These calculated values have been blurred a little, so none is exact

3C-SiC, Al_Si-O_C complex | approximate HSE06 | association energy for Al_Si(-1) + O_C(+2) → Al_Si–O_C(+1): 1.57 eV
CaF2 (Fm-3m), Na_Ca-Y_Ca complex | approximate HSE06 | energy gain upon Na_Ca(0) + Y_Ca(+1) → Na_Ca–Y_Ca(+1): 0.49 eV
zinc-blende AlAs, Si_Al-V_Al pair | approximate HSE06 (remark: Si_Al–v_Al can rearrange into a lower defect; v_Al can rearrange into a lower defect) | complex binding energy, Si_Al(+1) + v_Al(-2) → Si_Al–v_Al(-1): 1.04 eV
diamond cubic Si (Fd-3m), first-neighbour pair formed by a single In atom replacing Si and the Co interstitial | approximate HSE06 | pair binding energy for a Fermi level at the conduction band's bottom: 0.45 eV
cubic ZnSe, complex of N on the Se site and substitutional N on the Se sublattice | approximate HSE06 (remark: the host may rearrange around N_Se–N_Se(+2)) | binding energy of the +2 complex: 3.1 eV
h-BN (P63/mmc), complex of the N vacancy and a single C atom replacing N at nearest-neighbour separation | approximate HSE06 (remark: C_N–v_N(+2) has rearranged away from the named sites) | binding energy for E_F pinned at the valence band's top: 0.53 eV
HfO2 (Pca21), single Sc atom replacing Hf next to Mg on the Hf sublattice | approximate HSE06 (remark: the host may rearrange around Mg_Hf(+1)) | energy lowering upon pairing, Mg_Hf(+1) + Sc_Hf(-1) → Mg_Hf–Sc_Hf(0): 0.89 eV
C (Fd-3m), Si occupying one C site directly beside Sn at a site normally held by C | approximate HSE06 (remark: Si_C–Sn_C(-2) may not be converged) | binding energy (positive if they attract) (Si_C(0) + Sn_C(0) + 2 e⁻ → Si_C–Sn_C(-2)): -1.71 eV
α-Al2O3 (R-3c), F atom occupying an O site next to a V_Al vacancy | approximate HSE06 (remark: v_Al can rearrange into a lower defect) | binding energy when E_F lies at the conduction band's bottom: 0.7 eV
wurtzite AlN, zinc in place of one aluminum atom beside a gallium atom occupying an aluminum site | approximate HSE06 | energy released by the reaction Ga_Al(0) + Zn_Al(-1) → Ga_Al–Zn_Al(-1): 0.04 eV
zinc-blende GaAs, C_As-Se_As pair | approximate HSE06 | neutral binding energy: 1.95 eV
wurtzite ZnO, Mg on the Zn sublattice and Mg on the Zn sublattice side by side | approximate HSE06 | binding energy of the pair in charge state 0: -0.44 eV
InGaZnO4 (P2/m), 1NN complex of a single H interstitial with the W-on-In substitution, an ordered alloy | approximate HSE06 | reaction energy gain for W_In(+1) + H_i(+1) → W_In–H_i(+2): 0.2 eV
rutile SnO2 (P42/mnm), Ga_Sn-Nb_Sn pair | approximate HSE06 | binding energy (positive if they attract) (Ga_Sn(0) + Nb_Sn(+1) → Ga_Sn–Nb_Sn(+1)): 0.06 eV
bixbyite In2O3 (Ia-3), nearest-neighbor pair of the In vacancy and Ga substituting for In | approximate HSE06 (remark: the host may rearrange around Ga_In–v_In(+1); the host may rearrange around v_In(+1)) | binding energy of the complex formed via Ga_In(0) + v_In(+1) → Ga_In–v_In(+1): 0.46 eV
wurtzite GaN (P63mc), C on Ga's site next to interstitial N | approximate HSE06 | complex binding energy for total charge 0: 3.71 eV
tetragonal SrTiO3 (I4/mcm), complex of Al replacing a Ti atom and a Sr vacancy | approximate HSE06 (remark: sensitive to the host's soft mode; the perfect host can distort, which the reference lacks; the host may rearrange around Al_Ti–v_Sr(0); the host may rearrange around v_Sr(0)) | binding energy (positive if they attract) (Al_Ti(0) + v_Sr(0) → Al_Ti–v_Sr(0)): 0.44 eV
HfZrO4 (Pc), Al_Zr-Y_Zr pair, an ordered alloy | approximate HSE06 (remark: the host may rearrange around Al_Zr–Y_Zr(+1); the host may rearrange around Al_Zr(+1)) | binding energy of the +1 complex: 1.7 eV
germanium, first-neighbour pair formed by Si occupying one Ge site and an interstitial O atom | approximate HSE06 | binding energy for all-neutral constituents: 0.51 eV
monoclinic Ga2O3, Mg replacing a Ga atom paired with a S_O substitution | approximate HSE06 | binding energy (positive if they attract) (between neutral defects): 0.8 eV
HfSiO4 (I41/amd), aluminum atom occupying a silicon site paired with boron on the silicon site | approximate HSE06 (remark: Al_Si–B_Si can rearrange into a lower defect) | binding energy (attraction positive) for Al_Si(-1) + B_Si(-1) → Al_Si–B_Si(-2): -0.19 eV
CuAu-I ordered InGaAs2 (P-4m2), As vacancy next to Sn on the In sublattice, an ordered alloy | approximate HSE06 | pair binding energy for a Fermi level at the valence band's top: -0.05 eV
zinc-blende InP, Be substituting for In in the first coordination shell of Mg substituting for In | approximate HSE06 | E_B (neutral): 0.11 eV
MgO (Fm-3m), nearest-neighbour pair of a single F atom replacing O and Ga occupying one Mg site | approximate HSE06 | binding energy (attraction positive) for F_O(+1) + Ga_Mg(-1) → F_O–Ga_Mg(0): 1.21 eV
monoclinic ZrO2 (P21/c), one Ga atom in place of a host Zr atom with Ga occupying one Zr site as its nearest neighbour | approximate HSE06 | fixed-charge binding energy (q = 0): 1.62 eV
zinc-blende SiGe (F-43m), complex of an empty Ge lattice site and B at a site normally held by Si at nearest-neighbour separation, an ordered alloy | approximate HSE06 (remark: B_Si–v_Ge(-1) can rearrange into a lower defect; B_Si(-1) can rearrange into a lower defect; v_Ge(0) can rearrange into a lower defect) | energy lowering upon pairing, B_Si(-1) + v_Ge(0) → B_Si–v_Ge(-1): 0.59 eV
quartz-type GeO2, Hf_Ge-V_O pair | approximate HSE06 | binding energy with pair and constituents neutral: -0.13 eV
2H-MoS2, N on S's site next to Ti on Mo's site | approximate HSE06 | neutral-state association energy: -0.13 eV
rhombohedral LaAlO3 (R-3c), Ca on La's site next to a vacancy of La | approximate HSE06 (remark: the host may rearrange around Ca_La–v_La(+1); a lower state of Ca_La–v_La(+1) may be missing) | binding energy of the +1 complex: 1.77 eV
bulk 2H-WS2, first-neighbour pair formed by the C_S substitutional defect and substitutional Re on the W site | approximate HSE06 (remark: the donor level of Re_W is probably too deep) | complex binding energy with E_F at mid-gap: 0.96 eV
ZrSiO4 (I41/amd), 1NN complex of the N_O substitutional defect with La on the Zr sublattice | approximate HSE06 | energy gain upon La_Zr(-1) + N_O(+2) → La_Zr–N_O(+1): 0.69 eV
cubic Y2O3, vacant yttrium site beside calcium on the yttrium site | approximate HSE06 (remark: the host may rearrange around Ca_Y–v_Y(+1); the host may rearrange around v_Y(+2); a lower state of v_Y(+2) may be missing) | binding energy of the pair in charge state +1: 0.64 eV